# Approximate values from a learned model for real and hypothetical materials

[ML-r2SCAN+rVV10 on a learned potential's paths] NaPrMo2O8 [I-4], O diffusion via vacancies, path: the easiest: migration barrier Em = 0.69 eV
[ML-r2SCAN+D4] Ho5RhAu9 [I4mm]: formation enthalpy = -0.90 eV/atom
[ML-r2SCAN+rVV10 with HSE06 band edges] Sr2PdO3 (001) (Immm) covered by ZnPtF6 (01-12) (R-3): valence band offset ΔEv (positive if lower in Sr2PdO3) = -2.55 eV
[ML-r2SCAN] a-SiO2–crystalline NbRu interface (remark: a learned potential made the glass): unrelaxed interfacial separation energy per unit area = 2.13 J m-2